At the ML-r2SCAN+rVV10 with HSE06 band edges level, trigonal AlPO4(10-10) deposited on rhombohedral GeTe(11-20) shows a valence band offset (film relative to the substrate) of -5.9 eV.
According to ML-r2SCAN+rVV10 with HSE06 band edges, orthorhombic CdP2(100) deposited on tetragonal CaO2(001) has a valence band offset (film relative to the substrate) of 1.8 eV.
According to ML-r2SCAN+rVV10 with HSE06 band edges, cubic BAs(111)B deposited on orthorhombic AgCuS(001) has a valence band offset (film relative to the substrate) of 0.4 eV.
According to ML-r2SCAN+rVV10 with HSE06 band edges, rhombohedral NaInSe2(10-14) deposited on orthorhombic Sr2Si(001) has a valence band offset (film relative to the substrate) of -1.8 eV.
At the ML-r2SCAN+rVV10 with HSE06 band edges level, hexagonal BaAgSb(10-10) deposited on trigonal GeO2(10-10) shows a valence band offset (film relative to the substrate) of 4.6 eV.
At the ML-r2SCAN+rVV10 with HSE06 band edges level, monoclinic SrSiO3(100) deposited on cuprite Cu2O(111) shows a valence band offset (film relative to the substrate) of -3.0 eV.
According to ML-r2SCAN+rVV10 with HSE06 band edges, trigonal La2O2Se(01-11) deposited on orthorhombic SrZrO3(010) has a valence band offset (film relative to the substrate) of 1.8 eV.
At the ML-r2SCAN+rVV10 with HSE06 band edges level, rhombohedral Ba3Nb2O8(01-12) deposited on tetragonal Bi2O2Se(101) shows a valence band offset (film relative to the substrate) of -2.5 eV.
At the ML-r2SCAN+rVV10 with HSE06 band edges level, NaCl-type LiI(100) deposited on tetragonal AlInAs2(100) [zincblende (110)] shows a valence band offset (film relative to the substrate) of -1.7 eV.
According to ML-r2SCAN+rVV10 with HSE06 band edges, tetragonal TlSe(100) deposited on cubic Ge(100) has a valence band offset (film relative to the substrate) of -0.4 eV.
According to ML-r2SCAN+rVV10 with HSE06 band edges, Fm-3m RbCl(100) on Fd-3m C(100) has a valence band offset (film relative to the substrate) of -0.6 eV.
At the ML-r2SCAN+rVV10 with HSE06 band edges level, monoclinic Al2O3(100) deposited on cubic BP(110) shows a valence band offset (film relative to the substrate) of -2.1 eV.